Estimates, from a fitted model

# ML-estimated band gap [eV]; ML-estimated compression modulus [GPa]; ML-estimated atomic volume [Å³]
Ho2CuAs0.8B7.2O16: 3.47, 139, 10.26
BaLi1.95Ag0.05GeS4: 3.48, 43.9, 22.1
LiY0.8Er0.2GeS4: 2.91, 48.3, 21.5
CsPSnO4: 4.22, 23.1, 18.72
FeVIr2O8: 0.88, 220, 10.96
Ti0.94Si0.06O2: 3.29, 198, 10.97
Cs0.2K0.8TaTeO6: 3.50, 90, 15.16
BaLiAlS3: 4.10, 43.5, 22.6